Estimates for ideal, clean interfaces

TbTe(100) (Fm-3m) grown on YInO3(10-10) (P63cm) / estimated r2SCAN+rVV10 (remark: this method failed a lab check: work of separation) / work of separation (WoS) 1.38 J m⁻²
CoSi(100) (P213) grown on Rh(100) (Fm-3m) / estimated r2SCAN+rVV10 / work of separation (WoS) 4.5 J m⁻²
Nd2O2S(0001) (P-3m1) grown on Li2S(111) (Fm-3m) / estimated r2SCAN+rVV10 / work of separation (WoS) 1.26 J m⁻²
SrZrN2(10-14) (R-3m) grown on RbBr(100) (Fm-3m) / estimated r2SCAN+rVV10 / work of separation (WoS) 0.38 J m⁻²
Im-3m Na(110) on P63/mmc Ta2GaC(0001) / estimated r2SCAN+rVV10 / work of separation (WoS) 1.52 J m⁻²
HfMo2(100) (Fd-3m) grown on BaTiO3(11-20) (R3m) / estimated r2SCAN+rVV10 (remark: this method failed a lab check: work of separation) / work of separation (WoS) 2.08 J m⁻²
I4122 CdAs2(100) on P-421m BaTe3(100) / estimated r2SCAN+rVV10 / work of separation (WoS) 0.76 J m⁻²
I4/mmm SrO2(001) on Imma Zn2SnO4(010) [spinel (110)] / estimated r2SCAN+rVV10 / work of separation (WoS) 0.89 J m⁻²
CaGeN2(001) (I-42d) grown on Bi2O3(10-1) (P21/c) / estimated r2SCAN+rVV10 / work of separation (WoS) 1.08 J m⁻²
P63/mmc Ta4AlC3(0001) on Im-3m K(111) / estimated r2SCAN+rVV10 / work of separation (WoS) 1.01 J m⁻²
Tl(0001) on KCl(001) (rock salt structure) / estimated r2SCAN+rVV10 (remark: this method failed a lab check: a work of adhesion's change between two substrates) / interfacial cleavage energy 0.26 J m⁻²
V3Si(100) (Pm-3n) grown on Au(110) (Fm-3m) / estimated r2SCAN+rVV10 / work of separation (WoS) 3.54 J m⁻²
NdGa2(0001) (P6/mmm) grown on Cs2TeBr6(111) (Fm-3m) / estimated r2SCAN+rVV10 (remark: this method failed a lab check: work of separation) / work of separation (WoS) 1.73 J m⁻²
Fe(111) (Im-3m) grown on La2O3(01-11) (P-3m1) / estimated r2SCAN+rVV10 (remark: this method failed a lab check: work of separation) / work of separation (WoS) 1.7 J m⁻²
LaNi2(110) (Fd-3m) grown on TiSi2(021) (Cmcm) / estimated r2SCAN+rVV10 / work of separation (WoS) 3.39 J m⁻²
ZrTe(10-11) (P-6m2) grown on CoSi(110) (P213) / estimated r2SCAN+rVV10 / work of separation (WoS) 2.55 J m⁻²
film of Li(110) on B-terminated TaB2(0001) / estimated r2SCAN+rVV10 (remark: this method has passed no lab check, and failed one on pairs that react) / interfacial cleavage energy 3.51 J m⁻²
CaCl2(110) (Pnnm) grown on Mg2Si(110) (Fm-3m) / estimated r2SCAN+rVV10 / work of separation (WoS) 0.51 J m⁻²
P63/mmc Hf(10-11) on Cmcm ScSi(010) / estimated r2SCAN+rVV10 / work of separation (WoS) 2.55 J m⁻²
La(0001) (P63/mmc) grown on YCo5(0001) (P6/mmm) / estimated r2SCAN+rVV10 / work of separation (WoS) 3.57 J m⁻²
Li2S(110) (Fm-3m) grown on LaCrO3(100) (Pnma) / estimated r2SCAN+rVV10 / work of separation (WoS) 1.68 J m⁻²
V3Si(100) (Pm-3n) grown on Ba4Sb2O(001) (I4/mmm) / estimated r2SCAN+rVV10 (remark: this method failed a lab check: work of separation) / work of separation (WoS) 1.33 J m⁻²
CrB4(001) (Pnnm) grown on Ir(110) (Fm-3m) / estimated r2SCAN+rVV10 / work of separation (WoS) 4.87 J m⁻²
WTe2(001) (Pmn21) grown on CdSe(100) (F-43m) / estimated r2SCAN+rVV10 (remark: this method failed a lab check: work of separation) / work of separation (WoS) 0.34 J m⁻²